Within ML-r2SCAN meta-GGA, the (010) facet of CuSi<sub>2</sub>Sb<sub>3</sub> (Cc, No. 9) is found to have a surface energy σ of 0.6 J/m².

The (100) facet of CaSb<sub>2</sub>O<sub>6</sub> (P4<sub>2</sub>/mnm, No. 136) was studied in ML-r2SCAN+rVV10, where its surface energy σ equals 1.4 J/m².